Estimated by a model fitted to DFT

## Ga(010) on an orthorhombic perovskite-type LaInO3(100) substrate
ML-r2SCAN+rVV10 results
remark: this method failed a lab check: a work of adhesion's change between two substrates
work of separation: 1.5 J/m²

## tetragonal HfO2(001)/ε-ZnO2H2(101) junction
ML-r2SCAN+rVV10 results
work of separation: 1 J/m²

## Pa-3 PdAs2(110) on P4/mmm BaNb7O9(001)
ML-r2SCAN+rVV10 results
work of separation: 0.9 J/m²

## ilmenite-type CaSnO3(10-14)/rhombohedral KLaO2(10-14) junction
ML-r2SCAN+rVV10 results
work of separation: 0.8 J/m²

## hexagonal NbAu2(10-10)/α-Mg3Sb2(0001) junction
ML-r2SCAN+rVV10 results
remark: this method failed a lab check: work of separation
work of separation: 2.4 J/m²

## tetragonal Nb3B2(100)/hexagonal Nb3S4(10-10) junction
ML-r2SCAN+rVV10 results
work of separation: 3.3 J/m²

## cubic RuAl(100)/tetragonal K2MgH4(001) junction
ML-r2SCAN+rVV10 results
remark: this method failed a lab check: work of separation
work of separation: 1.3 J/m²

## hexagonal ZrB2(0001)/hexagonal PbI2(0001) junction
ML-r2SCAN+rVV10 results
remark: this method failed a lab check: work of separation
work of separation: 1.2 J/m²

## rhombohedral SrCN2(01-12)/cubic BaF2(110) junction
ML-r2SCAN+rVV10 results
work of separation: 0.6 J/m²

## I4/mmm Y2BiO2(001) on I4/mmm Bi2O2Se(103)
ML-r2SCAN+rVV10 results
remark: this method failed a lab check: work of separation
work of separation: 2.4 J/m²

## Cmce Ga(111) on Fm-3m Rb2SnCl6(111)
ML-r2SCAN+rVV10 results
remark: this method failed a lab check: work of separation
work of separation: 0.5 J/m²

## hexagonal Sr(0001)/cubic Li2Se(111) junction
ML-r2SCAN+rVV10 results
remark: this method failed a lab check: work of separation
work of separation: 0.6 J/m²

## cubic NiAl(111)/β′-TaRu(101) junction
ML-r2SCAN+rVV10 results
work of separation: 4.1 J/m²

## hexagonal TaB2(0001)/trigonal CaCd2Sb2(0001) junction
ML-r2SCAN+rVV10 results
remark: this method failed a lab check: work of separation
work of separation: 2.4 J/m²

## orthorhombic ZrSi(001)/cubic Sr3SnO(110) junction
ML-r2SCAN+rVV10 results
work of separation: 0.9 J/m²

## hexagonal BeO(11-20)/rhombohedral Ga3PO7(11-20) junction
ML-r2SCAN+rVV10 results
work of separation: 1.7 J/m²